Formula; Symmetry; Theory; R2SCAN gap with the coupling [eV]
RaAl2Si3O10; P21/m; ML-r2SCAN + SOC; 5.54
ordered Rb0.5K0.5I; R-3m; ML-r2SCAN + SOC; 4.31
HfAlBiO5; C2/c; ML-r2SCAN + SOC; 2.39
Cs5K3Li2Ag10Br20; P21; ML-r2SCAN + SOC; 2.16
Sr2AlTaS6; C2/c; ML-r2SCAN + SOC; 1.08
ordered Ga1.5Al1.5O4; P-1; ML-r2SCAN + SOC; 3.54
Ti2ZnBaN4; Cmcm; ML-r2SCAN + SOC; 0.54
Sn3Ag12Se4S8; Pm; ML-r2SCAN + SOC; 0.52
In2Cd3O6; R3; ML-r2SCAN + SOC; 0.69
ScMgFrF6; Imma; ML-r2SCAN + SOC; 7.08
RbHCl2; I4/mcm; ML-r2SCAN + SOC; 6.27
Fe4LiNa3O12; R3; ML-r2SCAN + SOC; 1.24
BiCaNa; P4/nmm; ML-r2SCAN + SOC; 0.63
CdTl3Mg2Li3Se9; Cmc2_1; ML-r2SCAN + SOC; 1.09
In2CdF12; P-4m2; ML-r2SCAN + SOC; 2.47
BiRbSe2; R-3m; ML-r2SCAN + SOC; 0.95
Ti9Gd15O40; Pm; ML-r2SCAN + SOC; 0.83
InCd2AgF8; Cmmm; ML-r2SCAN + SOC; 1.03
Sr2SiSe4; P2_1/c; ML-r2SCAN + SOC; 2.73
KRb5F6; C2/m; ML-r2SCAN + SOC; 6.52
C12H6Li2O4; P21/c; ML-r2SCAN + SOC; 2.48
Cs2CeLa2S6; C2/m; ML-r2SCAN + SOC; 1.41
Nb2Sr2Cs2GeO10; P2_1/m; ML-r2SCAN + SOC; 3.13
C14H9AuS2O2; P2_1; ML-r2SCAN + SOC; 2.27